Estimates, from a fitted model

Columns: ML-estimated atomic volume [Å³]; ML-estimated bulk modulus B [GPa]; ML-estimated thermal conductivity [W m⁻¹ K⁻¹]
Fe5Cs2P4 is 19.88 50 4.4
Sr2Ba2TeBr2O6 is 20.2 57 1.1
Tb5Cu2BrO9 is 13.84 120 3.6
Fe3KH4S3O12F2 is 11.66 46 1.9
Ti(GeW)2 is 15.29 210 7.1
Nb3Na5O3F14 is 14.32 35 1.4
Zn2P2Cl2O7 is 14.96 44 2.2
NiMn2BaO5 is 12.02 120 2.3